These calculated values have been blurred a little, so none is exact.

As for a substitutional N impurity at the O site complexed with the Li interstitial in β-Ga2O3 (C2/m, No. 12), the binding energy (positive if bound) for N_{O}⁰ + Li_{i}⁺¹ ⇌ (N_{O}-Li_{i})⁺¹ with approximate PBE0 comes out at 0.08 eV.
With the approximate hybrid DFT (HSE06) functional, the binding energy (positive if bound) for C_{Si}⁰ + Na_{i}⁰ ⇌ (C_{Si}-Na_{i})⁰ for a substitutional C impurity at the Si site complexed with the Na interstitial in alpha-quartz SiO2 (remark: C_Si–Na_i can rearrange into a lower defect) works out to about 1.85 eV.
Result for Al on Si's site next to F on O's site in Si2N2O (Cmc21), approximate hybrid DFT (HSE06) level, binding energy (positive if bound) for Fermi level in the middle of the gap: about 1.74 eV.
The short answer is that the approximate hybrid DFT (HSE06) binding energy (positive if bound) for Fermi level in the middle of the gap for a substitutional N atom complexed with a substitutional N atom in diamond-cubic Ge (Fd-3m, No. 227) is 2.07 eV.
When a substitutional Al impurity at the Sc site complexed with a substitutional F impurity at the O site in cubic Sc2O3 (Ia-3, No. 206) is treated with approximate PBE0, the binding energy (positive if bound) for Al_{Sc}⁰ + F_{O}⁰ ⇌ (Al_{Sc}-F_{O})⁰ is 0.10 eV.
This section concerns a substitutional Al impurity at the B site complexed with a substitutional O impurity at the N site in h-BN (P6_3/mmc, No. 194), whose binding energy (positive if bound) for Al_{B}⁰ + O_{N}⁰ ⇌ (Al_{B}-O_{N})⁰ in approximate DFT (r2SCAN) is 1.7 eV.
We consider a substitutional Al impurity at the Zn site complexed with an O interstitial in InGaZnO4 (P2/m, No. 10, ordered alloy), for which the approximate PBE0 binding energy (positive if bound) for Al_{Zn}⁺¹ + O_{i}⁻² ⇌ (Al_{Zn}-O_{i})⁻¹ is 1.6 eV.
